Approximate values: calculated results with some random noise added.

Going by approximate HSE06, the binding energy of the complex (positive means attraction) for (O(N)-N(i))′′ from O(N)• + N(i)′ + 2 e⁻ for a N–O defect pair (N(i)–O(N)) in wurtzite GaN (P63mc) (remark: O_N–N_i(-2) has rearranged away from the named sites) should be about 1.81 eV.
Going by approximate HSE06 + SOC, the barrier height for electrons going from the first layer to the second layer for AlN/In0.125Al0.875N on AlN(0001) should be about -0.75 eV.
Using approximate r²SCAN+rVV10 with HSE06 band edges, we find that the barrier height for electrons going from the substrate to the film for P63/mmc MoTe2(0001) on Pnma PbCl2(101) is about -0.8 eV.
Estimated barrier height for electrons going from the first layer to the second layer for the GaAs0.4375P0.5625/In0.375Al0.625P heterojunction, strained to GaP (001) (approximate HSE06 + SOC): about -0.21 eV.
The approximate r2SCAN result for the energy change on moving the impurity from bulk germanium to the interface of Si in place of Ge at the interface of GaAs on Ge(001) (1.55×10¹⁴ per cm²) is -0.11 eV.
Based on approximate HSE06, the binding energy of the complex (positive means attraction) for (Pt(Si)-S(Si))• from Pt(Si)× + S(Si)• for a S–Pt defect pair (SSi–PtSi) in c-Si is estimated at 2.03 eV.
In the approximate r2SCAN description of Al on Si's site next to Se on Si's site in diamond cubic Si (Fd-3m), the lowest calculated energy vs. the NN pair (charge +1, separation 4.52 Å) is about 0.7 eV.
